ML estimates for known or invented materials (not simulated directly).

Calculations on La4Hf2U3Pd3 [Pm] with ML-r2SCAN meta-GGA yield a modulus of rigidity of 23.6 GPa. With ML-r2SCAN meta-GGA, we obtain for Ga₅Ir₂La [Immm] a modulus of rigidity of 36.5 GPa. Calculations on Eu₃YGe₆Rh [Pnma] with ML-r²SCAN+rVV10 yield a modulus of rigidity of 45.7 GPa. Calculations on melilite CoSr₂Ge₂O₇ with ML-r²SCAN+U+rVV10 yield a modulus of rigidity of 33.4 GPa. With ML-r2SCAN meta-GGA, we obtain for Sc5Mg4Ti [P4/mmm] a modulus of rigidity of 30.3 GPa. Calculations on GaGeVO5 [Pnma] with ML-r2SCAN meta-GGA yield a modulus of rigidity of 57 GPa. Calculations on MoZn₁₅C₁₆ [Pbcn] with ML-r2SCAN meta-GGA yield a modulus of rigidity of 75 GPa. Calculations on Hf4Ni3P8 [P-6] with ML-r2SCAN meta-GGA yield a modulus of rigidity of 82 GPa.